Estimates, from a fitted model

For each compound: ML-estimated band gap [eV]; ML-estimated heat conductivity [W/(cm K)]; ML-estimated bulk modulus K [GPa]
Eu2ZnSi2S6O | 2.60 0.014 53
AgPr(PS3)2 | 2.53 0.010 38.7
manganese chromium nickel nitride Mn3CrNi3N7 | 0.69 0.11 157
FeBr3O9 | 2.47 0.025 33.0
cobalt iron chloride Co0.4Fe0.6Cl2 (R-3m) | 3.59 0.023 25.4
Zn2NBr0.83I0.17 | 3.09 0.031 71
CsErSe2S8 | 2.10 0.008 16.4
praseodymium rhodium manganese oxide PrRh0.2Mn0.8O3 | 1.11 0.023 148